{"compound": "F₂Hf₄Pt₃Zn", "space_group": "P4̄m2, No. 115", "method": "ML-r2SCAN", "density of states at the Fermi energy [per eV per atom]": 0.44}
{"compound": "Au₂Cu₉Y", "space_group": "P4̄b2, No. 117", "method": "ML-r2SCAN", "density of states at the Fermi energy [per eV per atom]": 0.36}
{"compound": "CGaSc₂V", "space_group": "P4/mmm, No. 123", "method": "ML-r2SCAN", "density of states at the Fermi energy [per eV per atom]": 0.29}
{"compound": "SrPd8", "space_group": "I4/mmm", "method": "ML-r2SCAN", "density of states at the Fermi energy [per eV per atom]": 1.3}
{"compound": "Ag₅Ca₄In", "space_group": "R3, No. 146", "method": "ML-r2SCAN", "density of states at the Fermi energy [per eV per atom]": 0.50}
{"compound": "Fe₄HfSb₂", "space_group": "Cmcm, No. 63", "method": "ML-r2SCAN", "density of states at the Fermi energy [per eV per atom]": 0.52}
{"compound": "Cu₂GaY₂", "space_group": "Immm, No. 71", "method": "ML-r2SCAN", "density of states at the Fermi energy [per eV per atom]": 0.66}
{"compound": "Au₄BaRb₂", "space_group": "P3̄m1, No. 164", "method": "ML-r2SCAN", "density of states at the Fermi energy [per eV per atom]": 0.26}
{"compound": "BaPdPtSn", "space_group": "R3m, No. 160", "method": "ML-r2SCAN", "density of states at the Fermi energy [per eV per atom]": 0.54}
{"compound": "Ba₂Co₂Ge₂N", "space_group": "C2/m, No. 12", "method": "ML-r2SCAN", "density of states at the Fermi energy [per eV per atom]": 0.41}
{"compound": "BaDyZn₄", "space_group": "P6/mmm, No. 191", "method": "ML-r2SCAN", "density of states at the Fermi energy [per eV per atom]": 0.65}
{"compound": "Ca2NiRh4Sb3", "space_group": "R-3m", "method": "ML-r2SCAN", "density of states at the Fermi energy [per eV per atom]": 0.61}